# Estimates from a network trained on simulations for possibly hypothetical materials

We ran an ML model of a dielectric-dependent hybrid + SOC on CaZr0.25Ti0.75O3/Ba0.5Sr0.5Zr0.5Ge0.5O3, pseudomorphic on SrTiO3(001) (remark: this method failed a lab check) and found that its conduction band offset ΔE_c (positive if lower in CaZr0.25Ti0.75O3) is 2.2 eV.
When a vacancy on the Hf sublattice in H6HfNa2O6 (R-3) is calculated with ML-r2SCAN with HSE06 band edges (remark: further charges may be stable), the (−/0) charge transition level above the VBM is 2.3 eV.